Machine-learning estimates, not calculations

## baddeleyite-type HfO2, Y_Hf-Na_i associate
surrogate HSE06 results
remark: shallow levels aren't counted
transition level above valence band (-1/-2): 5.66 eV